Estimates, from a fitted model

# ML-estimated fundamental gap [electronvolts]; ML-estimated high-frequency dielectric constant; ML-estimated bulk modulus K [GPa]; ML-estimated highest phonon frequency [cm^-1]; ML-estimated heat of formation [eV/atom]
SbS 1.29, 13.5, 26.8, 302, -0.27
SrB1.99Al0.01S4 3.74, 4.56, 39.6, 856, -1.10
KMgBiF 0.64, 6.6, 33.7, 307, -1.69
Yb4As6O21 3.94, 3.23, 101, 933, -2.35
CuPO3 (P42/mnm) 3.59, 2.88, 32.0, 1225, -1.86
ZrTl2In2S6 1.76, 7.4, 37.1, 354, -0.94
B2V2IO9 2.41, 3.99, 36.5, 1286, -2.19
Ba3ErMn1.4Mg0.6O9 1.63, 4.58, 109, 761, -2.84